# Estimates from a network trained on simulations (not first-principles results)

Mg4GaCu6Ag2 (Pmm2) was studied in ML-r2SCAN meta-GGA, where its ρ·λ equals 11.0 ×10⁻¹⁶ Ω m². Within ML-r2SCAN meta-GGA, WTcSiP (Pmm2) is found to have a cohesive energy (E_coh) of 5.98 eV atom⁻¹. Se5As (Cmmm) was studied in ML-r2SCAN meta-GGA, where its Young's modulus of elasticity equals 41.4 GPa. La substituting for Ba in BaSe (Fm-3m) (under the most favorable growth conditions for the defect) was studied in ML-r²SCAN+rVV10 with HSE06 band edges (remark: further charges may be stable), where its charge-state +1 formation energy (EF at the VB maximum) equals -2.45 eV. Sn6O (P-31m) was studied in ML-r2SCAN meta-GGA, where its vm equals 2.20 km/s. Y6AgO5 (C2/m) was studied in ML-r2SCAN meta-GGA, where its imaginary part of the dielectric constant at a wavelength of 633 nm equals 11.4. ZrF4 (C2/c) was studied in ML-r2SCAN meta-GGA, where its elastic stiffness C12 equals 68 GPa. Sr2CaB2P4 (C2/m) was studied in ML-r2SCAN meta-GGA, where its linear pressure coefficient of Eg equals -44 meV/GPa.